CoAl (110)/NaCl (110) interface
functional: ML-r²SCAN+rVV10 with HSE06 band edges
Schottky barrier to the conduction band: 2.58 eV

Li (110)/β-gallia-structured Ga₂O₃ (100) interface
functional: ML-r²SCAN+rVV10 with HSE06 band edges
Schottky barrier to the conduction band: -0.14 eV